## orthorhombic CaAl2F14 [Cmm2], (0 1 0) surface plane
ML-r2SCAN meta-GGA results
ionization energy: 9.54 eV

## tetragonal BeSiN2 [P41212], (3 0 2) surface plane
ML-r2SCAN meta-GGA results
ionization energy: 5.88 eV

## HoWO4Cl [P4/nmm], (001) surface
ML-r²SCAN+rVV10 results
remark: 4f levels left out
ionization energy: 8.59 eV

## orthorhombic Ag3VO4 [P21212], (0 0 1) surface plane
ML-r2SCAN meta-GGA results
ionization energy: 5.87 eV

## monoclinic Y2SiS5 [P21/c], (0 1 1) surface plane
ML-r²SCAN+rVV10 results
ionization energy: 6.28 eV

## tetragonal Zn4In2Te3Se4 [P4/mnc], (1 0 0) surface plane
ML-r²SCAN+rVV10 results
ionization energy: 5.74 eV

## monoclinic CaCdSe2 [P2/m], (1 1 1) surface plane
ML-r2SCAN meta-GGA results
ionization energy: 5.34 eV

## KNaPb2As2 [P3m1], (20-21) surface
ML-r²SCAN+rVV10 results
ionization energy: 3.42 eV